Properties predicted by machine learning for possibly hypothetical materials (not simulated directly):

Task: estimate the ML-r2SCAN meta-GGA result for LaAgZnIn (F-43m).
Answer: ε″ (interband, 5 eV) 6.7

Q: What does ML-r2SCAN+U shifted to the HSE06 gap give for CaMnV2Ni2F12 (P-1)?
A: The photovoltaic efficiency limit of a 0.5 μm film from direct optical transitions is 1 %.

Q: What does ML-r2SCAN meta-GGA give for In3Al8SbP12 (P1)?
A: The largest electromechanical coupling k_t² is 0.2 %.

Q: What does ML-HSE06 hybrid DFT give for La3FeAlO7(11-20) surface (P63) (from the bulk band edges)?
A: The EA is 0.6 eV.